Surrogate-model predictions

1. Pd3Sn(111) on top of Sb2Te(0001): estimated r²SCAN+rVV10 W_sep 1.31 J/m^2
2. I4/mcm Fe2B(101) on C2/m CoGe(110): estimated r²SCAN+rVV10 W_sep 3.65 J/m^2
3. TiC(100) on top of Au(111): estimated r²SCAN+rVV10 W_sep 1.65 J/m^2
4. CaPtO3(001) on top of SiS2(110): estimated r²SCAN+rVV10 W_sep 0.37 J/m^2
5. Nb5N6(10-10) on top of Nb3Au(100): estimated r²SCAN+rVV10 W_sep 4.75 J/m^2
6. TiSi2(001) [Cmcm] on top of NiGe(001): estimated r²SCAN+rVV10 W_sep 2.23 J/m^2
7. Ba(110)/OsB2(210) (ruthenium diboride structure) interface: estimated r²SCAN+rVV10 (remark: this method has passed no lab check, and failed one on pairs that react) W_sep 2.12 J/m^2
8. Re(0001)/NiSi2(110) (fluorite structure) interface: estimated r²SCAN+rVV10 (remark: this method has passed no lab check, and failed one on pairs that react) W_sep 4.15 J/m^2
9. Hf3Al3C5(0001) on top of MnAs(10-11): estimated r²SCAN+rVV10 W_sep 2.45 J/m^2
10. MgB2(10-11) on top of HgCdTe2(100) [zincblende (110)]: estimated r²SCAN+rVV10 (remark: this method failed a lab check: work of separation) W_sep 0.91 J/m^2
11. Cu(110) on top of LuIr2(110): estimated r²SCAN+rVV10 W_sep 3.9 J/m^2
12. Pnnm CuSe2(010) on P-6m2 ZrTe(11-20): estimated r²SCAN+rVV10 W_sep 1.7 J/m^2
13. NbGa3(001) on top of HfSe3(101): estimated r²SCAN+rVV10 (remark: this method failed a lab check: work of separation) W_sep 1.79 J/m^2
14. Sr3P4(110) on top of NaCl(110): estimated r²SCAN+rVV10 W_sep 0.55 J/m^2
15. LaPd3(100) on top of ScAl3(110): estimated r²SCAN+rVV10 W_sep 4.08 J/m^2
16. Mg(0001) on top of rhombohedral LaAlO3(01-12): estimated r²SCAN+rVV10 (remark: this method failed a lab check: work of separation) W_sep 1.21 J/m^2
17. GaPO4(10-10) on top of Bi2MgO6(101): estimated r²SCAN+rVV10 W_sep 1.09 J/m^2
18. IrO2(110) on top of P(010): estimated r²SCAN+rVV10 (remark: this method failed a lab check: work of separation) W_sep 1.37 J/m^2
19. InTe(111) on top of TaP(103): estimated r²SCAN+rVV10 W_sep 1.2 J/m^2
20. TiRu(111) on top of TbHg(111): estimated r²SCAN+rVV10 W_sep 3.62 J/m^2
21. Pm-3m Ti3InN(100) on P63/mcm Y5Si3(10-10): estimated r²SCAN+rVV10 W_sep 2.81 J/m^2
22. C2/m Ni3Sn4(100) on Cmcm YGe3(001): estimated r²SCAN+rVV10 W_sep 2.4 J/m^2
23. In(101) on top of TlBiTe2(0001): estimated r²SCAN+rVV10 (remark: this method failed a lab check: work of separation) W_sep 0.53 J/m^2
24. I4/mcm V5Si3(110) on Fd-3m HfMo2(110): estimated r²SCAN+rVV10 W_sep 4.78 J/m^2
25. CoSi(110) on top of ZrW2(110): estimated r²SCAN+rVV10 W_sep 4.87 J/m^2
26. hexagonal Co(10-10) on top of Ru7B3(10-10): estimated r²SCAN+rVV10 W_sep 4.65 J/m^2
27. P6/mmm LaZn5(10-10) on Pnma PtSi(011): estimated r²SCAN+rVV10 W_sep 2.79 J/m^2
28. Nb3S4(11-20) on top of Ca2SnO4(010): estimated r²SCAN+rVV10 (remark: this method failed a lab check: work of separation) W_sep 1.3 J/m^2
29. YSe(100) on top of CsPbF3(110): estimated r²SCAN+rVV10 (remark: this method failed a lab check: work of separation) W_sep 0.9 J/m^2
30. Co2FeAl(110) on top of ScGe2(010): estimated r²SCAN+rVV10 W_sep 3.32 J/m^2
31. W(110)/HfO2(101) (tetragonal zirconia structure) interface: estimated r²SCAN+rVV10 (remark: this method failed a lab check: a work of adhesion's change between two substrates) W_sep 1.8 J/m^2
32. NiS(11-20) on top of Ta2C(01-11): estimated r²SCAN+rVV10 W_sep 3.12 J/m^2